## InPtNi4 [F-43m]
ML-r2SCAN meta-GGA results
colour CIELAB (L*): 82.8

## Cu2TaY2 [C2/m]
ML-r2SCAN meta-GGA results
colour CIELAB (L*): 79.1

## Co2NbB2 [I4/mmm]
ML-r2SCAN meta-GGA results
colour CIELAB (L*): 79.3

## Cu2Mg3Sr [P4132]
ML-r2SCAN meta-GGA results
colour CIELAB (L*): 90.3

## TaFe2Pt3 [Pmmm]
ML-r2SCAN meta-GGA results
colour CIELAB (L*): 80.3

## Y32Hf8IrRu7 [P1]
ML-r2SCAN meta-GGA results
colour CIELAB (L*): 77.5

## SiRhAgP [P4/nmm]
ML-r2SCAN meta-GGA results
colour CIELAB (L*): 74.3

## Ba5GeZr4 [P4/mmm]
ML-r2SCAN meta-GGA results
colour CIELAB (L*): 75.6

## Y6VGa5FeNi2 [Pmn21]
ML-r2SCAN meta-GGA results
colour CIELAB (L*): 77.0

## ZnPt3SrB [P6/mmm]
ML-r2SCAN meta-GGA results
colour CIELAB (L*): 79.1

## Fe5C [P-62m]
ML-r2SCAN meta-GGA results
colour CIELAB (L*): 79.7

## Al3CuZr2 [P63/mmc]
ML-r2SCAN meta-GGA results
colour CIELAB (L*): 77.3